Mn$_2$IrAl (Pmmn) | ML-DFT-r2SCAN | lightness (L*) 77
Nd$_4$SbTe$_2$Se (P2/m) | ML-r²SCAN+rVV10 | lightness (L*) 54
Hf2AlCu3 (Cm) | ML-DFT-r2SCAN | lightness (L*) 77
Li$_3$LaPd$_2$ (P$\bar{3}$1c) | ML-DFT-r2SCAN | lightness (L*) 76